Machine-learning estimates, not calculations

## antifluorite Na2O(110) on top of rhombohedral LaAlO3(10-14)
surrogate r2SCAN+rVV10 results
interface separation energy: 1.24 J/m2

## Pm-3n V3Si(100) on I4/mmm HfH2(101)
surrogate r2SCAN+rVV10 results
interface separation energy: 3.14 J/m2

## hexagonal Nb3S4(11-20) on top of tetragonal Sn(100)
surrogate r2SCAN+rVV10 results
interface separation energy: 0.83 J/m2

## Ga(010) on TaN(10−11) (ε-TaN structure)
surrogate r2SCAN+rVV10 results
remark: this method has passed no lab check, and failed one on pairs that react
work of interfacial separation per unit area: 2.19 J/m2

## Fm-3m Co2MnSi(110) on P43212 SiO2(101)
surrogate r2SCAN+rVV10 results
remark: this method failed a lab check: work of separation
interface separation energy: 1.53 J/m2

## cubic ScS(100) on top of tetragonal Hf2Ge(101)
surrogate r2SCAN+rVV10 results
interface separation energy: 1.55 J/m2

## trigonal ZrTe2(0001) on top of cubic Ge(111)
surrogate r2SCAN+rVV10 results
remark: this method failed a lab check: work of separation
interface separation energy: 0.89 J/m2

## MAX-phase Ti2AlN(0001) on top of hexagonal TiB2(10-12)
surrogate r2SCAN+rVV10 results
interface separation energy: 4.49 J/m2